Estimated by a model fitted to DFT

According to estimated r²SCAN+rVV10, TaN(11-20) (P-62m) on top of cubic Si(110) (remark: this method failed a lab check: work of separation) has a work of interfacial separation of 2.19 J m-2.
At the estimated r²SCAN+rVV10 level, cubic TiW(100) [bcc (100)] on top of hexagonal LaZn5(0001) shows a work of interfacial separation of 3.36 J m-2.